a-S0.41Se0.29Ga0.23Si0.07; ML-r2SCAN+D3 (remark: a learned potential made the glass); formation energy per atom (ΔE_f): -0.4 eV/atom
CdIn2GeN4 in #4; ML-DFT-r2SCAN; ΔE_f: -0.1 eV/atom